# Approximate values from a learned model for real and hypothetical materials

Task: estimate the ML-DFT-r2SCAN result for Ag2 Cd1 Ge1 S4 [I222].
Answer: low-frequency dielectric constant 10